Pt7Sn (P4/mmm), (101) facet by ML-DFT-r2SCAN → work function 5.07 eV
TiSi2 (001) (Fddd) on top of tetragonal CuInS2 (110) by ML-r2SCAN+rVV10 with HSE06 band edges (remark: this method failed a lab check) → electron barrier 0.15 eV